These calculated values have been blurred a little, so none is exact

[approximate r²SCAN] fluorite-type CaF2, Ga hopping between interstitial positions, q = +3 (remark: r2SCAN's barrier changed by -0.60 eV from the smaller supercell to the larger, so it may not be converged in the cell's size): migration barrier (in all three dimensions) = 1.93 eV